Sb(0001) bonded to Bi2O3(−101) was studied in ML-r²SCAN+rVV10 with HSE06 band edges, where its electron barrier equals 1.89 eV.
Within ML-PBEsol, Zr2Ru (P-1) is found to have a bulk modulus of 139 GPa.
the (10-11) ZnIn5N6 surface (No. 157) was studied in ML-r²SCAN+rVV10, where its work function equals 5.12 eV.
Within ML-r²SCAN+rVV10 with HSE06 band edges, BiFeO3(11-20) [R3c] on KCl(110) [Fm-3m] is found to have a valence offset (film less substrate) of 1.17 eV.
Within ML-RPBE, the (0001) surface of LiNbO2 (P63/mmc) is found to have an adsorption energy of N by RPBE of 1.93 eV.
Within ML-HSE06 + spin-orbit coupling, the AlAs1−xPx (x = 0.6875)–ZnSe heterointerface on GaSb(110) (remark: this method failed a lab check) is found to have a hole barrier from the first layer into the second of 0.34 eV.
P-4m2 AlInAs2(100) [zincblende (110)] on P-3m1 Er2O2Se(0001) was studied in ML-r²SCAN+rVV10 with HSE06 band edges (remark: 4f levels left out), where its valence offset (film less substrate) equals 0.79 eV.
BaYBSe4 (No. 11) was studied in ML-r2SCAN, where its electronic permittivity by r2SCAN equals 6.27.
Within ML-r²SCAN with HSE06's shift, amorphous La53Al40Si7 oxide (remark: a learned potential made the glass; this method failed a lab check) is found to have an estimated Tauc gap of 5.67 eV.
IrAu2Sn4 (C2/m) was studied in ML-r2SCAN, where its plasma frequency equals 5.22 eV.
La4Ag2ZnAl (R-3m) was studied in ML-r2SCAN, where its shear modulus equals 18.1 GPa.
Within ML-r²SCAN+rVV10, CuHfF7 (No. 4) is found to have a formation energy of -2.98 eV/atom.
amorphous In58Bi33As9 oxide was studied in ML-r²SCAN+rVV10 (remark: a learned potential made the glass), where its formation energy equals -1.64 eV/atom.
Within ML-r2SCAN, Ra3SrSn2O6 (No. 164) is found to have a static dielectric constant of 15.7.
Ca0.5Pb0.5Zr0.75Sn0.25O3/LaScO3 on PbHfO3(001) was studied in an ML model of a dielectric-dependent hybrid + spin-orbit coupling (remark: this method failed a lab check), where its hole barrier from the first layer into the second equals 0.91 eV.
NdDy2Ca3 (No. 164) was studied in ML-r2SCAN, where its phonon-limited resistivity at 300 K equals 104 μΩ cm.
Within ML-r2SCAN, the (111) LiAcNH surface (No. 129) is found to have an ionization energy of 2.98 eV.
Within ML-r²SCAN+rVV10 with HSE06 band edges, a NiSi2(111) contact to WSe2 monolayer (remark: this method failed a lab check) is found to have an electron barrier of 0.94 eV.
Within ML-PBEsol+U, harmunite (calcium ferrite) is found to have an electronic permittivity of 6.73.
Within ML-r2SCAN, GaAl2BO6 (No. 62) is found to have a mean lattice thermal conductivity with one isotope of each element at 300 K by the Boltzmann equation in r2SCAN of 13.8 W/(m K).
Pb on Bi's site in SrBiO2Br (Cmcm) was studied in ML-r²SCAN with HSE06 band edges (remark: further charges may be stable), where its transition level above valence band (0/-1) equals 1.28 eV.
Within ML-HSE06, the (100) Na3Ti2Sn5As3O23 surface (No. 15) (from the bulk band edges) is found to have an ionization energy of 7.57 eV.
Rh2NiMnO6 (P21/c) was studied in ML-r²SCAN+U, with HSE06's ε∞, where its static dielectric constant equals 15.3.
K5AgCl6 (No. 12) was studied in ML-r²SCAN+rVV10, where its estimated band gap equals 4.09 eV.
PtP2(110) [Pa-3] on AlInN2(100) [Pmc21] [wurtzite (11-20)] was studied in ML-r²SCAN+rVV10 with HSE06 band edges, where its valence offset (film less substrate) equals 1.13 eV.
amorphous As91Sr9 oxide was studied in an ML model of a learned potential, where its density equals 3.68 g/cm³.
Within ML-HSE06 + spin-orbit coupling, the GaSb–In0.1875Al0.8125As0.6875Sb0.3125 heterointerface on InAs(001) (remark: this method failed a lab check) is found to have an electron barrier from the first layer into the second of 0.12 eV.
Within ML-r²SCAN with hybrid band edges, an a-Ti0.8B0.2O1.38N0.35/Si stack (remark: a learned potential made the glass; this method failed a lab check) is found to have an electron barrier of 0.05 eV.
Within ML-HSE06, the (001) Zr3GeO8 surface (No. 121) (from the bulk band edges) is found to have an ionization energy of 8.72 eV.
Within ML-r2SCAN, V4C3O (No. 65) is found to have a phonon-limited resistivity at 300 K of 42.9 μΩ cm.
Within ML-r²SCAN+rVV10 with HSE06 band edges, a Cu3Au(111) contact to WSSe monolayer (Se side down) (remark: this method failed a lab check) is found to have an electron barrier of 0.91 eV.
Within ML-r²SCAN with HSE06's shift, glassy InSbSeS (atomic ratio In:Sb:Se:S = 28:37:30:5) (remark: a learned potential made the glass; this method failed a lab check) is found to have an estimated Tauc gap of 0.36 eV.